ML estimates (not first-principles results).

Calculations on ZrGeIrAl [F-43m] with ML-r²SCAN yield a volume per atom of 16.8 Å³ per atom. With ML-r2SCAN+rVV10 with HSE06 band edges, we obtain for Pnma NiSi(001) on Fd-3m C(110), fit 2 (remark: this method failed a lab check) a hole injection barrier of 0.95 eV. With ML-r²SCAN, we obtain for La3NiB [C2/m] a spin polarisation at the Fermi level of 5 %. With ML-r²SCAN, we obtain for Bi2CoSbO8 [Cmmm] an asymptotic Curie temperature of 60 K.